These calculated values have been blurred a little, so none is exact

We ran approximate HSE06 on S on O's site next to Zr on Hf's site in monoclinic HfO2 (P21/c) and found that its binding energy of the complex for S_O^+4 + Zr_Hf^0 ⇌ (S_O-Zr_Hf)^+4 (positive means attraction) is -0.13 eV.
We ran approximate HSE06 on the Ge–B complex (Ge_Si–B_Si) in alpha-quartz silicon(IV) oxide (P3_221) and found that its binding energy of the complex for B_Si^0 + Ge_Si^0 ⇌ (B_Si-Ge_Si)^0 (positive means attraction) is 0.17 eV.
When B on N's site next to Si on B's site in h-BN (P63/mmc) is calculated with approximate HSE06 (remark: B_N–Si_B(-3) may not be converged), the (-1/-3) defect level above the top of the valence band is 5.41 eV.
When C on N's site in wurtzite AlN (P63mc) is calculated with approximate HSE06 (remark: C_N(+4) may not be converged), the (+4/+1) defect level above the top of the valence band is 0.61 eV.